Compound; Symmetry; Functional; Optical reflectivity R at 550 nm [%]
Ca3La2HfGa6Cu6; Pmma; ML-r2SCAN; 56
Ni₈Sb₂P; C2/m; ML-r2SCAN; 52